{"formula": "Li(110) on top of SrF2(111)", "xc": "ML-r2SCAN+rVV10", "remark": "this method failed a lab check", "work of separation (WoS) [J/m2]": 0.45}
{"formula": "Pb(111) on top of Si2N2O(110)", "xc": "ML-r2SCAN+rVV10", "remark": "this method failed a lab check", "work of separation (WoS) [J/m2]": 0.89}
{"formula": "TiAl(101) on top of TiC(001)", "xc": "ML-r2SCAN+rVV10", "remark": "this method failed a lab check", "work of separation (WoS) [J/m2]": 3.03}
{"formula": "W(110) on top of LaGaO3(100)", "xc": "ML-r2SCAN+rVV10", "remark": "this method failed a lab check", "work of separation (WoS) [J/m2]": 2.37}
{"formula": "CoAl(110) on top of Al-terminated AlB2(10−14)", "xc": "ML-r2SCAN+rVV10", "remark": "this method failed a lab check", "work of separation (WoS) [J/m2]": 3.06}
{"formula": "Sn(100) on Hf-ended HfB2(0001) (aluminium diboride structure)", "xc": "ML-r2SCAN+rVV10", "remark": "this method failed a lab check", "work of separation (WoS) [J/m2]": 3.27}
{"formula": "Ni(111) on top of MoB(110)", "xc": "ML-r2SCAN+rVV10", "remark": "this method failed a lab check", "work of separation (WoS) [J/m2]": 4.26}
{"formula": "K(110) on Mo2N(001) (anti-anatase structure)", "xc": "ML-r2SCAN+rVV10", "remark": "this method failed a lab check", "work of separation (WoS) [J/m2]": 0.90}
{"formula": "Ag(001) on Ta3N5(011) (pseudobrookite structure)", "xc": "ML-r2SCAN+rVV10", "remark": "this method failed a lab check", "work of separation (WoS) [J/m2]": 1.02}
{"formula": "Ni(001) on top of MgWO4(−111)", "xc": "ML-r2SCAN+rVV10", "remark": "this method failed a lab check", "work of separation (WoS) [J/m2]": 1.29}
{"formula": "Sr(111) on Nb2O5(110) (B-type pentoxide structure)", "xc": "ML-r2SCAN+rVV10", "remark": "this method failed a lab check", "work of separation (WoS) [J/m2]": 2.25}
{"formula": "Ir(111) on top of Sc2O3(110)", "xc": "ML-r2SCAN+rVV10", "remark": "this method failed a lab check", "work of separation (WoS) [J/m2]": 1.48}
{"formula": "Pd(111) on top of ZnTiO3(0001)", "xc": "ML-r2SCAN+rVV10", "remark": "this method failed a lab check", "work of separation (WoS) [J/m2]": 1.25}
{"formula": "Cu3Au(111) on top of NbB(010)", "xc": "ML-r2SCAN+rVV10", "remark": "this method failed a lab check", "work of separation (WoS) [J/m2]": 3.63}
{"formula": "Bi(0001) on N-ended Ta2N(0001) (ε-Fe2N structure)", "xc": "ML-r2SCAN+rVV10", "remark": "this method failed a lab check", "work of separation (WoS) [J/m2]": 0.50}
{"formula": "Li(110) on top of La-terminated La2SiO5(010)", "xc": "ML-r2SCAN+rVV10", "remark": "this method failed a lab check", "work of separation (WoS) [J/m2]": 1.00}
{"formula": "Co(0001) on top of SrMoO4(001)", "xc": "ML-r2SCAN+rVV10", "remark": "this method failed a lab check", "work of separation (WoS) [J/m2]": 0.85}
{"formula": "Ga(010) on top of VB(101)", "xc": "ML-r2SCAN+rVV10", "remark": "this method failed a lab check", "work of separation (WoS) [J/m2]": 2.88}
{"formula": "Ba(110) on top of C-terminated MoC(0001)", "xc": "ML-r2SCAN+rVV10", "remark": "this method failed a lab check", "work of separation (WoS) [J/m2]": 3.23}
{"formula": "Al(001) on top of Al-terminated Ti2AlN(0001)", "xc": "ML-r2SCAN+rVV10", "remark": "this method failed a lab check", "work of separation (WoS) [J/m2]": 2.26}
{"formula": "RuAl(110) on top of MgTiO3(0001)", "xc": "ML-r2SCAN+rVV10", "remark": "this method failed a lab check", "work of separation (WoS) [J/m2]": 0.95}
{"formula": "W(110) on RhSi(110) (FeSi structure)", "xc": "ML-r2SCAN+rVV10", "remark": "this method failed a lab check", "work of separation (WoS) [J/m2]": 4.19}
{"formula": "CuPd(110) on top of rutile-structured SiO2(110)", "xc": "ML-r2SCAN+rVV10", "remark": "this method failed a lab check", "work of separation (WoS) [J/m2]": 1.01}
{"formula": "Sn(100) on top of NaTaO3(001)", "xc": "ML-r2SCAN+rVV10", "remark": "this method failed a lab check", "work of separation (WoS) [J/m2]": 0.53}
{"formula": "Cd(0001) on top of ZrO2-terminated BaZrO3(001)", "xc": "ML-r2SCAN+rVV10", "remark": "this method failed a lab check", "work of separation (WoS) [J/m2]": 0.65}
{"formula": "Bi(0001) on top of LaAlO3(11−20)", "xc": "ML-r2SCAN+rVV10", "remark": "this method failed a lab check", "work of separation (WoS) [J/m2]": 0.39}
{"formula": "Nb(110) on top of O-terminated PtCoO2(0001)", "xc": "ML-r2SCAN+rVV10", "remark": "this method failed a lab check", "work of separation (WoS) [J/m2]": 5.11}
{"formula": "Bi(0001) on YF3(010) (β-YF3 structure)", "xc": "ML-r2SCAN+rVV10", "remark": "this method failed a lab check", "work of separation (WoS) [J/m2]": 0.21}
{"formula": "Ca(111) on top of TaN-terminated Ta2N(11−21)", "xc": "ML-r2SCAN+rVV10", "remark": "this method failed a lab check", "work of separation (WoS) [J/m2]": 2.03}
{"formula": "Cd(0001) on top of B-terminated ScB2(0001)", "xc": "ML-r2SCAN+rVV10", "remark": "this method failed a lab check", "work of separation (WoS) [J/m2]": 2.18}
{"formula": "Nb(110) on top of YF3(001)", "xc": "ML-r2SCAN+rVV10", "remark": "this method failed a lab check", "work of separation (WoS) [J/m2]": 1.01}
{"formula": "Nb(110) on top of β-gallia-structured Ga2O3(010)", "xc": "ML-r2SCAN+rVV10", "remark": "this method failed a lab check", "work of separation (WoS) [J/m2]": 3.28}